Values estimated by a neural network for materials that may not exist (not simulated directly).

compound; space group; theory; shear modulus [GPa]
YCoIrGe2; I-4m2, tetragonal; ML-r²SCAN; 76
Zn5SiMoAu6; Imm2, orthorhombic; ML-r²SCAN; 32
Tb2MgPd2; P4/mbm, tetragonal; ML-r²SCAN; 26
Sc5HfP6; C2/m, monoclinic; ML-r²SCAN; 78
HfRu2Zn; P4/mmm, tetragonal; ML-r²SCAN; 85
Ti3MoFe4Sb4; R-3m, rhombohedral; ML-r²SCAN; 66
mercury tetraborate (HgB4O7); C2/c, monoclinic; ML-r²SCAN; 85
ThPo2Se3; Cmcm; ML-r2SCAN+D4; 11
Mg3Ni; P42/mnm, tetragonal; ML-r2SCAN+D4; 26
Cu8Fe7OsS16; P1; ML-r²SCAN; 28
Al2WO6; P321, trigonal; ML-r²SCAN; 126
MgNi7As2; I4/mmm; ML-r²SCAN; 60